Sn (I41/amd), dilute Al solute
functional: ML-r2SCAN
enthalpy of dissolution of the solute from its elemental form: 0.38 eV

Sb (R-3m), dilute Ge solute
functional: ML-r²SCAN+rVV10
enthalpy of dissolution of the solute from its elemental form: 0.27 eV

Au, dilute Ru solute
functional: ML-r2SCAN
enthalpy of dissolution of the solute from its elemental form: 1.41 eV

Pt, dilute Au solute
functional: ML-r2SCAN
enthalpy of dissolution of the solute from its elemental form: 0.22 eV

Mn (I4/mmm), dilute Sn solute
functional: ML-r2SCAN
enthalpy of dissolution of the solute from its elemental form: -0.03 eV

Co (Fm-3m), dilute La solute
functional: ML-r2SCAN
enthalpy of dissolution of the solute from its elemental form: 3.51 eV

Cu (P63/mmc), dilute Si solute
functional: ML-r2SCAN
enthalpy of dissolution of the solute from its elemental form: -0.24 eV

W (Im-3m), dilute Ga solute
functional: ML-r2SCAN
enthalpy of dissolution of the solute from its elemental form: 0.75 eV

Hf (P63/mmc), dilute P solute
functional: ML-r2SCAN
enthalpy of dissolution of the solute from its elemental form: -0.81 eV

Bi (Fm-3m), dilute Al solute
functional: ML-r2SCAN
enthalpy of dissolution of the solute from its elemental form: 0.61 eV

Er (Im-3m), dilute Ga solute
functional: ML-r2SCAN
enthalpy of dissolution of the solute from its elemental form: -0.94 eV

Nb (Pm-3n), dilute Er solute
functional: ML-r2SCAN
enthalpy of dissolution of the solute from its elemental form: 0.99 eV